# Values estimated by a neural network for real and hypothetical materials (not calculations)

Formula & Symmetry & Functional & Interband ε2 (1 eV) \\
\hline
rhombohedral La$_4$Sc$_2$Ga$_4$Cu$_3$Ag$_4$ & R3m & ML-r2SCAN & 37.3 \\
orthorhombic Ag$_2$AsSeS$_2$ & Cmc2$_1$ & ML-r2SCAN+rVV10 & 4.35 \\
rhombohedral thorium scandium indium sulfide ThSc$_3$InS$_5$ & R3m & ML-r2SCAN & 17.9 \\
hexagonal manganese telluride MnTe$_2$ & P6$_3$/mmc & ML-r2SCAN+rVV10 & 24.1 \\
tetragonal cesium magnesium platinum germanide Cs$_2$MgPt$_4$Ge$_3$ & P$\bar{4}$m2 & ML-r2SCAN & 18.7 \\
tetragonal Ba-Pd-Sn-In compound BaPdSnIn$_2$ & P4/nmm & ML-r2SCAN & 26.5 \\
cubic Pd-Co-Rh compound Pd$_2$CoRh & Fm$\bar{3}$m & ML-r2SCAN & 50.4 \\
Ca5Zn4CuAgSn2 & Cm & ML-r2SCAN & 30.6 \\
hexagonal yttrium palladium indium germanide Y$_3$PdIn$_3$Ge$_2$ & P$\bar{6}$2m & ML-r2SCAN & 21.5 \\
Ca2MgPt2 & P4/mbm & ML-r2SCAN & 26.0 \\
tetragonal lanthanum nickel ruthenium silicide La$_2$Ni$_3$RuSi$_4$ & P$\bar{4}$m2 & ML-r2SCAN & 32.2 \\
orthorhombic Sc-Hf-Ga compound Sc$_2$HfGa$_3$ & Fmmm & ML-r2SCAN & 24.4 \\
tetragonal La$_7$Nb$_6$Sn$_6$IrPt$_5$ & P4mm & ML-r2SCAN & 24.9 \\
tetragonal GeAu$_9$In$_2$ & P4/mmm & ML-r2SCAN & 38.3 \\
rhombohedral Ca-Ag-In compound Ca$_3$Ag$_8$In & R3m & ML-r2SCAN & 41.9 \\
tetragonal Y$_{12}$Mn$_5$AlTl$_2$Rh$_{10}$ & P4/mmm & ML-r2SCAN & 35.5 \\
hexagonal cobalt arsenide Co$_3$As$_5$ & P$\bar{6}$2c & ML-r2SCAN & 21.9 \\
monoclinic Ir-Pd-Pt-Au compound Ir$_2$PdPtAu & P2$_1$/m & ML-r2SCAN & 79 \\
cubic scandium zirconium indium telluride Sc$_3$Zr$_3$InTe$_2$ & Fm$\bar{3}$m & ML-r2SCAN & 30.4 \\
tetragonal hafnium germanide Hf$_2$Ge & I4/mmm & ML-r2SCAN & 25.6 \\
Nb5Cr5Ge6 & P-31m & ML-r2SCAN & 37.1 \\
NPtAuZn & P4mm & ML-r2SCAN & 23.1 \\
monoclinic mercury arsenide Hg$_3$As$_8$ & C2/m & ML-r2SCAN & 10.0 \\
Sc4Bi3Se & Imm2 & ML-r2SCAN & 11.5 \\